Rough figures, taken from calculations and perturbed at random

| crystal | space group | case | method | remark | result |
|---|---|---|---|---|---|
| wurtzite ZnO | P63mc | N on O's site next to Si on Zn's site | approximate HSE06 | - | binding energy of the +1 complex 1.46 eV |
| β-Ga2O3 | - | 1NN complex of the F_O substitutional defect with a vacant O site | approximate HSE06 | - | E_B (neutral) 0.88 eV |
| Si2N2O | Cmc21 | fluorine in place of one oxygen atom next to a vacancy on the oxygen site | approximate HSE06 | - | binding energy evaluated at the conduction band's bottom -0.42 eV |
| 4H-SiC | - | substitutional vanadium impurity at the silicon site neighboring a substitutional aluminum impurity at the silicon site | approximate HSE06 | - | E_bind for neutral pair from neutral constituents (energy released on pairing) 1.48 eV |
| zinc-blende GaSb | - | Ga on the Sb sublattice immediately neighbouring interstitial H | approximate HSE06 | Ga_Sb(0) may not be converged | E_B (neutral) 1.8 eV |
| α-quartz SiO2 | - | Ge_Si-O_i pair | approximate HSE06 | - | binding energy of the -2 complex 0.98 eV |
| zinc-blende ZnSe | - | nearest-neighbour configuration of a single In atom replacing Zn and an extra H atom between lattice sites | approximate HSE06 | - | reaction energy gain for In_Zn(+1) + H_i(-1) → In_Zn–H_i(0) 0.72 eV |
| bixbyite In2O3 | - | C_O substitution paired with a hydrogen atom at an interstitial site | approximate HSE06 | - | binding energy of the complex formed via C_O(+2) + H_i(+1) + 2 e⁻ → C_O–H_i(+1) 0.81 eV |
| zinc-blende InP | - | O_P-Si_In complex | approximate HSE06 | - | reaction energy gain for O_P(0) + Si_In(+1) + e⁻ → O_P–Si_In(0) 1.36 eV |
| germanium | - | F at an interstitial site directly beside S at a site normally held by Ge | approximate HSE06 | - | binding energy (Fermi level at the conduction band's bottom) 0.68 eV |
| rhombohedral perovskite LaAlO3 | - | complex of the Ca_La substitutional defect and F occupying one O site at nearest-neighbour separation | approximate HSE06 | - | charge-conserving binding energy for Ca_La(0) + F_O(+1) → Ca_La–F_O(+1) 0.21 eV |
| zinc-blende SiGe | F-43m | single Ge vacancy adjacent to O at an interstitial site, an ordered alloy | approximate HSE06 | the host may rearrange around v_Ge–O_i(-1); v_Ge–O_i can rearrange into a lower defect; v_Ge(-1) can rearrange into a lower defect | binding energy of the complex formed via v_Ge(-1) + O_i(0) → v_Ge–O_i(-1) 2.6 eV |